Learned estimates of DFT results for possibly hypothetical materials (not first-principles results)

According to ML-HSE06, Sr<sub>O</sub> in magnesium metavanadate (space group Pbcn, orthorhombic) (remark: further charges may be stable) has a transition level ε(+1/0) measured from the VBM of 2.9 eV.
At the ML-r2SCAN with HSE06 band edges level, H<sub>i</sub> in orthorhombic zirconium tungsten phosphate (remark: further charges may be stable) shows a transition level ε(+1/0) measured from the VBM of 4.0 eV.
According to ML-r2SCAN with HSE06 band edges, Mg<sub>Cu</sub> in Cu<sub>2</sub>AlBS<sub>4</sub> (space group I-4, tetragonal) (remark: further charges may be stable) has a transition level ε(+1/0) measured from the VBM of 2.8 eV.
According to ML-r2SCAN with HSE06 band edges, Nd<sub>Hg</sub> in Cu<sub>2</sub>HgIn<sub>2</sub>S<sub>5</sub> (space group Cm, monoclinic) (remark: further charges may be stable; 4f levels left out) has a transition level ε(+1/0) measured from the VBM of 0.7 eV.
At the ML-r2SCAN+rVV10 with HSE06 band edges level, interstitial Te in TeSe2 (space group R-3m) (remark: further charges may be stable) shows a transition level ε(+1/0) measured from the VBM of 0.4 eV.
At the ML-DD-RSH-CAM level, Si<sub>Ca</sub> in SrCaHg<sub>4</sub>O<sub>6</sub> (space group C2, monoclinic) (remark: further charges may be stable) shows a transition level ε(+1/0) measured from the VBM of 3.1 eV.
At the ML-DD-RSH-CAM level, interstitial H in HgZn2Se3 (space group Cc) (remark: further charges may be stable) shows a transition level ε(+1/0) measured from the VBM of 1.8 eV.
According to ML-r2SCAN with HSE06 band edges, Si on Al's site in CdAl2Te4 (space group I-4) (remark: further charges may be stable) has a transition level ε(+1/0) measured from the VBM of 1.8 eV.
At the ML-r2SCAN with HSE06 band edges level, Tl on Pb's site in ZrPbSnO6 (space group P-31c) (remark: further charges may be stable) shows a transition level ε(+1/0) measured from the VBM of 0.8 eV.
According to ML-r2SCAN with HSE06 band edges, Al<sub>Zn</sub> in Zn<sub>2</sub>Si<sub>2</sub>SbAs<sub>3</sub> (space group C2, monoclinic) (remark: further charges may be stable) has a transition level ε(+1/0) measured from the VBM of 1.4 eV.
At the ML-DD-RSH-CAM level, N vacancy in N (space group Fd-3m) (remark: further charges may be stable) shows a transition level ε(+1/0) measured from the VBM of 3.5 eV.
According to ML-DD-RSH-CAM, Cl<sub>O</sub> in Bi<sub>2</sub>(SeO<sub>3</sub>)<sub>2</sub>(SeO<sub>4</sub>) (space group C2/c, monoclinic) (remark: further charges may be stable) has a transition level ε(+1/0) measured from the VBM of 3.3 eV.